Rough figures, taken from calculations and perturbed at random

| crystal | symmetry | system | functional | remark | result |
|---|---|---|---|---|---|
| 4H-SiC | P63mc | Si on C's site next to a vacancy of C | approximate HSE06 | Si_C–v_C(-2) can rearrange into a lower defect; Si_C–v_C can rearrange into a lower defect | binding energy (energy cost of separating the pair) for (Si_{C}-V_{C})^-2 formed from Si_{C}^0 + V_{C}^-2 0.76 eV |
| monoclinic HfO2 | - | defect pair of a substitutional Lu impurity at the Hf site and a substitutional Sc impurity at the Hf site | approximate HSE06 | - | binding energy (energy cost of separating the pair) for (Lu_{Hf}-Sc_{Hf})^0 formed from Lu_{Hf}^0 + Sc_{Hf}^0 0.44 eV |
| c-Si | - | Pt–vacancy pair | approximate HSE06 | - | binding energy (energy cost of separating the pair) for Fermi energy at the valence band edge 1.74 eV |
| CaF2 | Fm-3m, No. 225 | defect pair of a substitutional Na impurity at the Ca site and a vacancy on the Ca sublattice | approximate HSE06 | Na_Ca–v_Ca(-3) may not be converged | binding energy (energy cost of separating the pair) for Fermi energy at mid-gap -0.7 eV |
| diamond-cubic Ge | Fd-3m, No. 227 | defect pair of substitutional In and substitutional In | approximate HSE06 | - | binding energy (energy cost of separating the pair) for Fermi energy at the valence band edge -0.07 eV |
| HfZrO4 | Pc, No. 7 | defect pair of a substitutional Sc impurity at the Hf site and a substitutional Ta impurity at the Hf site, an ordered alloy | approximate HSE06 | - | binding energy (energy cost of separating the pair) for (Sc_{Hf}-Ta_{Hf})^+1 formed from Sc_{Hf}^0 + Ta_{Hf}^+1 0.5 eV |
| Si2N2O | Cmc21, No. 36 | defect pair of a substitutional Al impurity at the Si site and an O-on-N antisite | approximate HSE06 | - | binding energy (energy cost of separating the pair) for (Al_{Si}-O_{N})^+1 formed from Al_{Si}^0 + O_{N}^+1 0.79 eV |
| monoclinic ZrO2 | P21/c | Mg on Zr's site next to Ti on Zr's site | approximate HSE06 | - | binding energy (energy cost of separating the pair) for Fermi energy at mid-gap 0.17 eV |